In3S4Sb in #122 was studied in ML-hybrid DFT (HSE06), where its estimated bandgap equals 1.14 eV.